Estimates, from a fitted model

Columns: ML-estimated bandgap [eV]; ML-estimated linear thermal expansion coefficient [10⁻⁶/K]; ML-estimated elastic modulus [GPa]; ML-estimated enthalpy of formation from the elements [eV/atom]
As₄Ba₃Gd₂O₁₆: 4.89, 11, 90, -2.63
P₀.₂As₁.₈O₃: 4.15, 30, 36.1, -1.47
Cu₂ZnSn₀.₄₄Si₀.₅₆S₄ (I-4, tetragonal): 2.10, 9, 86, -0.66
Al₀.₀₃Cd₀.₉₇Sb₀.₁Te₀.₉: 1.30, 6.3, 38.9, -0.46
Ba₂As₀.₈₃Bi₁.₁₇Se₅ (P2₁, monoclinic): 1.11, 16, 47.2, -1.19
Na₃Nb₃B₂O₁₂: 3.76, 8, 129, -2.70
EuCd₀.₈Zn₁.₂Sb₂: 0.47, 15, 55, -0.58
Ni₀.₂Zn₁.₈NBr: 2.81, 14, 77, -0.57